Q: What does ML-r2SCAN give for a crystalline Ru$_{3}$W gate on amorphous HfO$_{2}$, with 4.5 interfacial O atoms per nm² (remark: a learned potential made the glass)?
A: The unrelaxed work of separation is 2.31 J m-2.

Q: What does ML-r2SCAN+rVV10 give for ordered Ga$_{0.125}$Al$_{0.875}$N (P2$_{1}$)?
A: The isotopically pure average lattice thermal conductivity at room temperature (r2SCAN, BTE) is 134 W/m-K.

Q: What does ML-r2SCAN give for amorphous Ta45Al30Mg25 oxide (remark: a learned potential made the glass)?
A: The formation energy per atom is -3.00 eV per atom.

Task: estimate the ML model of a dielectric-dependent hybrid + spin-orbit coupling result for the interface of Ca$_{0.5}$Pb$_{0.5}$Zr$_{0.5}$Sn$_{0.5}$O$_{3}$ with LaSc$_{0.75}$Al$_{0.25}$O$_{3}$ on a (001) KTaO$_{3}$ substrate (remark: this method failed a lab check).
Answer: hole barrier from Ca$_{0.5}$Pb$_{0.5}$Zr$_{0.5}$Sn$_{0.5}$O$_{3}$ into LaAl$_{0.25}$Sc$_{0.75}$O$_{3}$ 0.86 eV

Q: What does ML-r2SCAN give for Sr6V11TcO36 (P-1)?
A: The B$_{0}$ is 67 GPa.

Task: estimate the ML-r2SCAN+rVV10 with HSE06 band edges result for AgIn$_{5}$Se$_{8}$(001) with a PbI$_{2}$(0001) [4H polytype] overlayer.
Answer: hole barrier from PbI$_{2}$ into AgIn$_{5}$Se$_{8}$ -0.73 eV

Q: What does ML-r2SCAN+rVV10 with HSE06 band edges give for GaAs(100) with a CaI$_{2}$(0001) overlayer?
A: The hole barrier from CaI$_{2}$ into GaAs is -2.53 eV.

Q: What does ML-HSE06 give for a M'-dysprosium tantalate(001) slab (from the bulk band edges) (remark: 4f levels left out)?
A: The ionisation energy is 8.67 eV.

Q: What does ML-HSE06 give for NaZnSbPtO7 (P1)?
A: The predicted energy band gap is 1.11 eV.

Q: What does ML-r2SCAN give for a neutral vacant tin site in NaAu$_{6}$Sn$_{4}$ (P$\bar{6}$2m) (Sn-rich chemical potentials)?
A: The E$_{form}$ is 0.43 eV.

Q: What does ML-r2SCAN+rVV10 give for PrBiSe$_{2}$ (R$\bar{3}$m)?
A: The ω$_{p}$ is 3.87 eV.

Q: What does ML-r2SCAN give for K$_{2}$VS$_{2}$F$_{3}$ (Pnma)?
A: The hole effective mass is 3.6 mₑ.

Task: estimate the ML-r2SCAN result for Zr2Al3Zn8Ge5 (Cmmm).
Answer: shear elastic modulus 44.0 GPa

Task: estimate the ML-HSE06 result for Zr$_{4}$V$_{2}$O$_{13}$ (C2/c).
Answer: predicted energy band gap 4.00 eV

Q: What does ML-r2SCAN give for a Lu$_{3}$Ni gate on amorphous HfO$_{2}$ (remark: a learned potential made the glass; this method failed a lab check)?
A: The EWF is 3.30 eV.

Task: estimate the ML-r2SCAN result for the neutral V(Mo) defect in MgMoB4 (P6/mmm) (at the Mo-rich extreme).
Answer: E$_{form}$ 2.68 eV